README: all listed values are machine-learned estimates of what the stated method would give and should not be cited as calculations or measurements. Some random noise has been added.

Note on In(101) in contact with MoN(0001) (δ-MoN structure) across an interface containing 6.2 atoms/nm² of Cl (remark: not checked against measurements): relaxed separation energy per unit area with surrogate r2SCAN is 0.77 J/m².
As for the Pb(001)/TaSi2(11-21) (C40 structure) junction incorporating a sheet density of 8.7e14 Si atoms per cm² (remark: this method has passed no lab check, and failed one on pairs that react), the impurity-modified work of separation with surrogate r2SCAN+rVV10 comes out at 1.03 J/m2.
The short answer is that the surrogate r2SCAN+rVV10 relaxed interfacial work of separation for K2NiF4-type Sr2TiO4(001) coated with Ir(111), with 7.3 atoms/nm² of O at the boundary (remark: this method failed a lab check: a work of adhesion's change between two substrates) is about 0.71 J/m2.
What does surrogate r2SCAN give for the separation energy per unit area (after relaxation, impurity kept on the side that minimizes the energy) of a film of Rh(111) on δ-MoN-type MoN(10-11) with a sheet density of 2.3e14 C atoms per cm² at the interface (remark: not checked against measurements)? 2.6 J/m².
Based on surrogate r2SCAN, the work of separation after relaxation for Ti-ended 211 MAX-type Ti2AlC(0001) coated with Ag(111), with S at a dose of 9.3e14 cm^-2 at the boundary (remark: not checked against measurements) is estimated at 0.7 J/m2.
If surrogate r2SCAN+rVV10 is used for Pt(111) bonded to Ni2B(101) (CuAl2 structure) with B at an areal density of 8.4 nm^-2 in between (remark: this method has passed no lab check, and failed one on pairs that react), the resulting relaxed separation energy per unit area is 4.3 J/m².
Surrogate r2SCAN relaxed work of adhesion for FeB-type TiB(210) coated with Mg(0001), with C at 0.89 monolayer coverage at the boundary (remark: not checked against measurements): 1.8 J/m2.
Going by surrogate r2SCAN, the interfacial work of separation for the interface between Ir(111) and fluorite-type SrF2(110) containing a sheet density of 5.3e14 C atoms per cm² (remark: not checked against measurements) should be about 0.23 J/m2.
The short answer is that the surrogate r2SCAN film-substrate work of separation (including relaxation, with the impurity remaining on the surface where it is more stable) for the interface between TiN(001) and α-MoB-type WB(112) containing Al at 2.6 atoms per nm² (remark: not checked against measurements) is 0.5 J/m².
Q: What is the surrogate r2SCAN relaxed work of separation (impurity left on the energetically preferred surface) for the Ir(111)/SrF2(110) (fluorite structure) interface after the addition of 8.5e14 Mn atoms per square centimetre (remark: not checked against measurements)? A: 1.0 J/m².
For the relaxed work of separation (impurity left on the energetically preferred surface) of a layer of Os(0001) on a substrate of wurtzite-type BeO(11-20) with O at a coverage of 0.83 ML sandwiched between them (remark: this method failed a lab check: a work of adhesion's change between two substrates), surrogate r2SCAN+rVV10 yields 0.5 J/m².
Checked the surrogate r2SCAN impurity-modified work of separation for Au(111) on Co-ended FeSi-type CoSi(111) with an amount of H equivalent to 0.54 ML between them (remark: not checked against measurements) and got 1.13 J/m².
Applied to the Ta(110)/HfC(001) (rock salt structure) stack with Mg at an areal density of 13.1 nm^-2 between the layers (remark: this method has passed no lab check, and failed one on pairs that react), surrogate r2SCAN+rVV10 gives the work of separation as 2.1 J/m².
The table lists the surrogate r2SCAN relaxed interfacial work of separation for a film of RuAl(110) on bixbyite-type In2O3(110) with 11.0 atoms of F per square nanometre at the interface (remark: not checked against measurements) as 1.3 J/m2.
According to surrogate r2SCAN, the relaxed work of separation (impurity left on the energetically preferred surface) for Nb(110) in contact with MoO2(010) (tugarinovite structure) across an interface containing 2.5 atoms/nm² of C (remark: not checked against measurements) equals 1.9 J/m².
For the TiAl(101)/HfO2(110) (polar orthorhombic hafnia structure) boundary decorated with Cl at an areal density of 2.1 nm^-2 (remark: not checked against measurements), the separation energy per unit area (after relaxation, impurity kept on the side that minimizes the energy) expected from surrogate r2SCAN is about 0.8 J/m².
